Surrogate-model predictions for real and hypothetical materials:

With ML-r2SCAN meta-GGA, we obtain for Pt2Co2Fe (Pm) a formation energy of -0.17 eV per atom.
With ML-r2SCAN, quasi-harmonic to first order, we obtain for GaAu (Pnma) a mean linear thermal expansion at 300 K by r2SCAN of 18.0 10⁻⁶/K.